Approximate values from a learned model for materials that may not exist:

[ML-r²SCAN+rVV10] Ge12S20OF6 [P21/m]: Young's modulus = 27.7 GPa
[ML-DFT-r2SCAN] BaSc2TiO6 [R3]: Young's modulus = 169 GPa
[ML-DFT-r2SCAN] Ga4PdRu3 [Pmmm]: Young's modulus = 253 GPa
[ML-DFT-r2SCAN] Ga2Ni3Co3 [Pmmm]: Young's modulus = 233 GPa
[ML-DFT-r2SCAN] LiNbTaMoB6 [I-4m2]: Young's modulus = 498 GPa
[ML-DFT-PBEsol] HoPd3Te [Amm2]: Young's modulus = 80 GPa
[ML-DFT-r2SCAN] ScMg3 [Pm-3m]: Young's modulus = 64 GPa
[ML-DFT-r2SCAN] TiAu4Ba5 [P-1]: Young's modulus = 28.9 GPa